Estimates, from a fitted model

# ML-estimated incompressibility [GPa]; ML-estimated coefficient of thermal conductivity [W/m·K]; ML-estimated enthalpy of formation [eV/atom]
Ti0.22V0.78: 150 15 -0.05
Mo0.07W0.93S2: 57 90 -0.9
BiNiNbO6: 170 3.6 -1.8
Dy1.8Nd0.2S3: 80 1.4 -2.3
GeMo6S8: 80 2.5 -0.71
Ca6Zn3InSb7: 44 1.2 -0.78
Co5Pt: 200 74 -0.06
AsMg: 54 2.3 -0.59
NiPdF6: 42 3.9 -1.7
Ta2Cu4O9: 110 3.1 -1.8
K0.2Rb0.8MnF3: 63 2.1 -3.0
VHO2: 130 8 -2.0
MoSi: 220 25 -0.42
Ho2ZrS5: 90 1.5 -2.1
PbAuO2F: 74 1.4 -1.0
Tb0.2Gd0.8Pd3B0.44 (Pm-3m, No. 221): 150 18 -0.80
Cu2.4Ca0.6N0.98O0.05 (Pm-3m): 100 3.9 -0.19
CeBiO3: 90 1.7 -2.6
Na2W2S7: 20 1.5 -0.74
Li2VZnO5: 73 2.6 -2.3
In2Mo2S7: 53 3.4 -0.75
OsCo: 320 66 0.05
TiHfTlC: 140 35 -0.69
Al0.6Ga0.4VO4: 120 3.3 -2.6
Al2CdSi: 70 61 0.03
Cs3LaO3: 29 0.80 -2.2
Sr2Li3C6Cl6O6F: 21 1.4 -1.7
SbTeBr: 23 1.0 -0.33
Al0.5Zr0.5Ru: 210 34 -0.74
HfNi5: 200 20 -0.38
SrFe2Al9: 80 6.5 -0.27
Mg0.95Fe0.05CO3: 120 7.2 -2.3